Estimated by a model fitted to DFT

crystal & method & work of separation [J/m²] \\
\hline
CoAl(110)/LaCuO3(11-20) stack & surrogate r²SCAN+rVV10 & 3.8 \\